Properties predicted by machine learning for materials that may not exist (not calculations):

Calculations on crystalline Zr3Ti on amorphous Al2O3 with ML-r²SCAN (remark: a learned potential made the glass) yield a W_sep (unrelaxed) of 4.1 J m⁻².

With ML-r²SCAN, we obtain for ZnRhTa (F-43m) (remark: without LO-TO splitting) a top zone-centre optical mode of 212 cm^-1.